Estimates, from a fitted model

Columns: ML-estimated c-axis lattice constant [Å]; ML-estimated bulk modulus [GPa]; ML-estimated formation enthalpy [eV per atom]
Fe0.96Co0.04Ge2 (I4/mcm, tetragonal) 5.5 131 -0.08
BaAgSeF (P4/nmm, tetragonal) 9.3 53 -2.22
Ta5.016Si2.824Al0.136Fe0.024 (P6_3/mcm, hexagonal) 5.9 221 -0.54
DyCrGe3 (P63/mmc) 5.8 92 -0.47
Nd2Pt2Cd (P4/mbm, tetragonal) 3.54 91 -0.94
Li0.3Ag0.7InSe2 (I-42d) 12.7 42.6 -0.61
YMnSn (P4/nmm, tetragonal) 6.7 71 -0.55
MnHfSi (P6/mmm, hexagonal) 4.23 155 -0.71
LaDyV2O8 (I4_1/amd, tetragonal) 6.5 115 -3.17
Zr0.9Nb0.1Ga2 (P6/mmm, hexagonal) 7.8 110 -0.59
Sc2H6Te3O12 (R3c, rhombohedral) 9.8 37.6 -1.69
Sb2Te1.36Se1.64 (R-3m) 31.7 44.7 -0.19
Co3.62Mn0.38Nb2O9 (P-3c1, trigonal) 14.7 163 -2.09
Yb5Mg5Fe4Si6N12 (P4/mmm, tetragonal) 6.8 129 -1.15
Rh0.11Ir0.89Te1.8 (P-3m1, trigonal) 6.5 69 -0.29
NiH2 (P4_2/mnm, tetragonal) 3.17 143 0.00
Cs2Al6Ge3Te14 (P-3m1, trigonal) 11.0 18.4 -0.58
MgS2 (I4/mmm, tetragonal) 8.6 68 -1.16
DyRh3Al9 (R32, rhombohedral) 14.5 127 -0.72
TbCo4As2 (P4_2/mnm, tetragonal) 4.04 136 -0.56
Si0.36Zn2Ge0.64O4 (R-3) 8.9 126 -2.11
CaNdGaO4 (I4/mmm, tetragonal) 12.7 144 -3.16
CsBaZr2F11 (I4/m) 10.0 26.6 -3.95
Sr2Ca(BiO2)6 (R-3, rhombohedral) 13.1 37.2 -1.81
Sr5Ti5O13 (P4/m) 7.6 142 -3.32
Y0.6Sc0.4TlTe2 (R-3m, rhombohedral) 24.9 33.9 -1.10
FeMnP0.86Si0.14 (P-62m, hexagonal) 4.18 137 -0.53
Tl2Pb3C3O9F2 (P6_3/mmc, hexagonal) 11.0 50.0 -1.52
AlBaBe2O3F3 (P6_3, hexagonal) 10.0 89 -3.61
Ti5.061Al0.583Si0.1885Ge2.1675 (P6_3/mcm, hexagonal) 5.4 129 -0.65
DyIn3Cl12 (P3_112, trigonal) 14.2 15.2 -1.63
CrLi3MnO8 (R3m, rhombohedral) 14.2 52 -1.84